a-Al2O3 covered by Nb3Ba / ML-DFT-r2SCAN (remark: a learned potential made the glass) / ideal work of separation with unrelaxed surfaces 1.9 J/m2
amorphous Mg79P21 oxide / ML-r2SCAN with HSE06's shift (remark: a learned potential made the glass; this method failed a lab check) / predicted Tauc optical gap 5.3 eV
ZnCdSn3SeS4 (space group P-1) / ML-DFT-HSE06 / high-frequency dielectric constant ε∞ 9
CuCdGaS3 (space group Cm), N on S's site / ML-DD-RSH-CAM (remark: further charges may be stable) / acceptor ionization energy (0/-1) 1.0 eV